At the ML-r2SCAN+D3 level, amorphous As12Ge13Si6Te69 (remark: a learned potential made the glass) shows an estimated gap without tail states of 1.00 eV.

At the ML model of the study of adsorption in HSE06+D4 (starting from r2SCAN's structures) level, the (112) face of calcium magnesium silver nitride (Ca2MgAgN) (P4/mmm, no. 123) shows an adsorption energy of F by HSE06+D4 of -2.94 eV.

According to ML-r2SCAN, the (110) face of rhodium gold boride (Rh8AuB8) (Immm, no. 71) has an adsorption energy of F by r2SCAN of -1.15 eV.

According to ML-r2SCAN, lithium gallium germanide (Li6GaGe) (P4/mmm, no. 123) has a resistivity at 300 K of 16.2 μΩ cm.

At the ML-HSE06 level, SrY6Sn2 intermetallic (P-3m1, no. 164) shows an estimated band gap of 0.00 eV.

According to ML-r2SCAN, AuPd2Te4Zn (P63mc, no. 186) has a plasma frequency of 3.13 eV.

According to ML-r2SCAN, the (010) face of magnesium cadmium selenide (MgCd3Se4) (Pmn21, no. 31) has an ionization potential of 6.19 eV.

At the ML-r2SCAN level, a solid solution of silicon in palladium at a temperature of 900 K shows a free energy of segregation to grain boundaries of -0.91 eV.

According to ML-RPBE, the (103) surface of CaGa (Cmcm) has an adsorption energy of H by RPBE of -0.35 eV.

According to ML-r2SCAN+D3, a-Se28Sb27As23Te22 (remark: a learned potential made the glass) has an estimated gap without tail states of 1.21 eV.

At the ML-r2SCAN level, LaBCoIn2 (P4/nmm) shows a formation energy of -0.29 eV/atom.

According to ML-r2SCAN, CrRh5Ga6 intermetallic (Immm, no. 71) has a plasma frequency of 3.50 eV.

At the ML-r2SCAN level, a pair of Y_Ru and Ru_Y antisite defects in Co2La8Pd10Ru3Y12 (P-3m1, no. 164) (charge: 0) shows an energy to exchange two nearby atoms of 2.15 eV.

According to ML-r2SCAN+rVV10, strontium bismuth iodide (Sr2BiI) (Fd-3m, no. 227) has a shear modulus of 14.3 GPa.

At the ML-r2SCAN level, a-HfO2-La2O3-B2O3 (molar ratio 81.7:12.4:5.9) (remark: a learned potential made the glass) shows a static dielectric constant of 19.2.

According to ML-r2SCAN+rVV10, TiAl-terminated Ti3AlC(001) with a Pb(001) overlayer (remark: this method failed a lab check) has a work of separation of 1.55 J/m².

According to ML-r2SCAN+rVV10 with HSE06 band edges, Ta2O5(100) on top of GaAs(110) has a valence offset (film less substrate) of -3.68 eV.

According to ML-r2SCAN, a neutral V vacancy in VPd (Pmma) (V-rich) has a formation energy of 2.05 eV.

According to ML-r2SCAN, Cd2H2O6Se (P21/c, no. 14) has a hole mass of 3.9 m_e.

According to ML-r2SCAN, Pt3Bi in contact with a-ZrO2 (remark: a learned potential made the glass; this method failed a lab check) has an effective work function of 4.58 eV.

According to ML-r2SCAN with hybrid band edges, a-Si0.8Sc0.2O1.63N0.18 on 1L-WSe2 (remark: a learned potential made the glass; this method failed a lab check) has an electron barrier of 2.00 eV.

According to ML-r2SCAN, BiY in contact with a-Al2O3 (remark: a learned potential made the glass; this method failed a lab check) has an effective work function of 3.44 eV.

According to ML-PBEsol, lanthanum copper germanide (La2Cu3Ge5) (P4mm, no. 99) has an estimated band gap of 0.00 eV.

According to ML-r2SCAN+rVV10 with HSE06 band edges, BaF2(111) on top of Ge(100) has a valence offset (film less substrate) of -5.83 eV.

According to ML-r2SCAN+rVV10, francium rubidium ytterbium hydride (Fr2RbYbH6) (Fm-3m, no. 225) has a hole mass of 3.3 m_e.

At the ML-r2SCAN level, MoRh2Zn intermetallic (P4/mmm, no. 123) shows a formation energy of -0.34 eV/atom.

At the ML model of a dielectric-dependent hybrid + SOC level, SrZrO3/Sr0.5Pb0.5Zr0.75Ti0.25O3, (001) orientation, at the in-plane lattice constant of PbSnO3 (remark: this method failed a lab check) shows a hole barrier from the first layer into the second of -1.33 eV.

According to ML-r2SCAN, LaPdAgSn2 intermetallic (P422, no. 89) has a plasma frequency of 4.63 eV.

At the ML-HSE06 level, an Ir dopant on a Mo site (Ir_Mo) in lanthanum yttrium molybdenum nitride (LaYMo2N6) (P21/m, no. 11) (remark: further charges may be stable) shows a transition level above valence band (0/-1) of 1.40 eV.

At the ML-r2SCAN+rVV10 with HSE06 band edges level, P4/nmm LaOF(101) on Fm-3m CaO(100) shows a valence offset (film less substrate) of -0.82 eV.

At the ML-r2SCAN level, ScAl6GaIr (P3m1) shows an estimated band gap of 0.00 eV.

At the ML-r2SCAN with HSE06 band edges level, a Nb dopant on a Zr site (Nb_Zr) in CaGeO5Zr (P-1, no. 2) (remark: further charges may be stable) shows a transition level above valence band (0/-1) of 4.85 eV.